crystal	space group	case	theory	diffusion energy barrier [eV]
SnCs2Se3	Cc	diffusion of interstitial Cs, ion charge: 1, path: the easiest	ML-r2SCAN+rVV10 on a learned potential's paths	0.15
Cs2S2	Immm	migration of the S vacancy, ion charge: -2, path: the easiest	ML-r2SCAN on a learned potential's paths	0.61
VTaBa2S6	C2/m	migration of the S vacancy, path: the easiest	ML-r2SCAN+rVV10 on a learned potential's paths	0.71
YBiO3	Pnma	migration of the Bi vacancy, ion charge: 3, path: the easiest	ML-r2SCAN on a learned potential's paths	2.73
ZnMgTe2	P-4m2	diffusion of interstitial Mg, ion charge: 2, path: the easiest	ML-HSE06 on a learned potential's paths	0.54
RhNiY6	Pmc21	diffusion of interstitial Rh, path: the easiest	ML-r2SCAN on a learned potential's paths	0.84
Ca3SiO	Pm-3m	O migration by the interstitial mechanism, charge: -2, path: the easiest	ML-r2SCAN on a learned potential's paths	0.58
Sr3ScInSb4	C2/m	In migration by the interstitial mechanism, charge: 3, path: the easiest	ML-r2SCAN on a learned potential's paths	0.55
Li2O	I41/amd	Li migration by the vacancy mechanism, charge: 1, path: the easiest	ML-HSE06 on a learned potential's paths	0.16
Co2Zr2O7	Fd-3m	O migration by the interstitial mechanism, charge: -2, path: the easiest	ML-r2SCAN on a learned potential's paths	1.29
Mo3Y2O12	C2/c	migration of the Y vacancy, ion charge: 3, path: the easiest	ML-HSE06 on a learned potential's paths	2.41
Pt	Fm-3m	Pt migration by the interstitial mechanism, path: the easiest	ML-r2SCAN on a learned potential's paths	0.68
TaCuO4	C2/m	migration of the O vacancy, ion charge: -2, path: the easiest	ML-r2SCAN on a learned potential's paths	0.83
GaAuMgO4	Pm	migration of the O vacancy, ion charge: -2, path: the easiest	ML-r2SCAN on a learned potential's paths	1.34
Mg2GeO4	Pnma	migration of the Mg vacancy, ion charge: 2, path: the easiest	ML-r2SCAN on a learned potential's paths	0.79
Au3SrGe	P4/nmm	diffusion of interstitial Au, path: the easiest	ML-r2SCAN on a learned potential's paths	0.10
Ga2In	I4/mcm	migration of the Ga vacancy, path: the easiest	ML-r2SCAN on a learned potential's paths	0.16
InGe2P	Pmn21	diffusion of interstitial Ge, path: the easiest	ML-r2SCAN on a learned potential's paths	0.42
Al4Cu3AsS6	R3	diffusion of interstitial Al, ion charge: 2, path: the easiest	ML-HSE06 on a learned potential's paths	1.07
Mn4Sm6O17	P2/c	migration of the Sm vacancy, ion charge: 3, path: the easiest	ML-HSE06 on a learned potential's paths	2.77
MgAg2GeSe4	I-42m	diffusion of interstitial Ag, ion charge: 1, path: the easiest	ML-HSE06 on a learned potential's paths	0.20
TaAsO4	Pnna	As migration by the vacancy mechanism, charge: 3, path: the easiest	ML-r2SCAN on a learned potential's paths	1.80
Sn2MgCdCu4S8	P-42m	diffusion of interstitial Cu, ion charge: 1, path: the easiest	ML-r2SCAN on a learned potential's paths	0.17
HgCo2	I4/mcm	migration of the Co vacancy, path: the easiest	ML-r2SCAN on a learned potential's paths	0.82